Estimated by a model fitted to DFT

Within surrogate HSE06, the Sn_Si-Te_O complex in low quartz (SiO2) (remark: shallow levels aren't counted) is found to have a ε(+1/0) above the valence band maximum of 2.17 eV.